According to ML-DFT-r2SCAN, LaY2Ga3O3 (P4/m) has a volumetric mass density of 5.90 g/cm^3.
According to ML-DFT-r2SCAN, Pd₂Rh₅Ca intermetallic (I4/mmm) has an elastic tensor component C12 of 142 GPa.
At the ML-DFT-r2SCAN level, Sc₂VAgAsRu (P3̄) shows a universal elastic anisotropy (AU) of 0.44.
At the ML-r2SCAN shifted to the HSE06 gap level, Rb₄Hf₂ThV₂SiO₁₅ (C2/c) shows an optical anisotropy Δn (589 nm) of 0.053.
According to ML-DFT-r2SCAN, Y₃Sc₆GaAs₂C₃ (P1̄) has an atomization energy per atom of 5.42 eV atom⁻¹.
At the ML-DFT-r2SCAN level, Zn₃InCu₂₄Ir₄ intermetallic (I4̄m2) shows a N(EF) of 0.370 per eV per atom.
According to ML-DFT-r2SCAN, BABF (P6̄2c) has a total IR intensity of 4716 km/mol.
According to ML-DFT-r2SCAN, RaSrGeF₆ (Aea2) has a vibrational frequency with the highest IR intensity of 243 cm^-1.
According to ML-r2SCAN+rVV10, the potassium gallium telluride K₃GaTe₃ (P2₁/c) has a density of states effective mass of holes of 2.94 m0.
At the ML-DFT-r2SCAN level, ordered K₀.₅Na₀.₅H (Pm3̄m) shows a predicted dE_g^dir/d ln V of -1.95 eV.
At the ML-DFT-r2SCAN level, the calcium erbium oxide Ca₄Er₂O₉ (P3̄c1) (T/K = 300) shows a frequency at 90% cumulative lattice thermal conductivity of 133 cm^-1.
At the ML-r2SCAN+rVV10 shifted to the HSE06 gap level, the potassium lutetium hafnium oxide K₂Lu₂HfO₆ (C2/m) shows a predicted blueshift of the absorption onset from the bandgap of 0.265 eV.